* Pt(111) on TaN(11−20) (ε-TaN structure): ML-r²SCAN+rVV10 (remark: this method failed a lab check) work of separation W_sep 2.6 J/m²
* tungsten (110) in contact with tin dioxide (100): ML-r²SCAN+rVV10 (remark: this method failed a lab check) work of separation W_sep 3.6 J/m²
* Pt3Sn (111) in contact with tetragonal zirconia-type hafnium oxide (101): ML-r²SCAN+rVV10 (remark: this method failed a lab check) work of separation W_sep 1.0 J/m²
* Fe(110) on LiTaO3(11−20) (lithium niobate structure): ML-r²SCAN+rVV10 (remark: this method failed a lab check) work of separation W_sep 1.9 J/m²
* RuAl(110) on RuB2(110) (ruthenium diboride structure): ML-r²SCAN+rVV10 (remark: this method failed a lab check) work of separation W_sep 4.3 J/m²
* gallium (010) in contact with N-terminated ditantalum nitride (11−21): ML-r²SCAN+rVV10 (remark: this method failed a lab check) work of separation W_sep 1.8 J/m²
* molybdenum (110) in contact with molybdenum disilicide (101): ML-r²SCAN+rVV10 (remark: this method failed a lab check) work of separation W_sep 4.6 J/m²
* In(101) on KBr(110) (rock salt structure): ML-r²SCAN+rVV10 (remark: this method failed a lab check) work of separation W_sep 0.3 J/m²